ML estimates for real and hypothetical materials (not simulated directly):

| crystal | space group | case | functional | remark | result |
|---|---|---|---|---|---|
| RbYS2(10-14) [R-3m]/SrMg2Bi2(0001) [P-3m1] stack | - | - | ML-r2SCAN+rVV10 | this method failed a lab check | work of interfacial separation 0.70 J/m² |
| Mg3HgTe4 | P-43m | neutral Hg vacancy, Hg-rich | ML-r2SCAN+rVV10 | - | defect formation energy 2.56 eV |